NiNaAsO₄ (space group Pnma, No. 62) was studied in ML-r2SCAN+U and HSE06, where its high-frequency dielectric constant equals 3.09. Na2Hf2Pb5O11 (space group P21/m) was studied in ML-r2SCAN0, where its high-frequency dielectric constant equals 4.43. Within ML-DFT-HSE06, Zn2BiSb3 (space group P41) is found to have a high-frequency dielectric constant of 16.8. Within ML-DFT-HSE06, V₂Zn₄O₉ (space group P3̄c1, No. 165) is found to have a high-frequency dielectric constant of 5.32.